{"compound": "MgBeSe2", "space_group": "No. 122", "system": "selenium-site vacancy, at the defect's most favorable μ limit", "method": "ML-r²SCAN with HSE06 band edges", "remark": "further charges may be stable", "formation energy with the Fermi level at midgap [eV]": 2.44}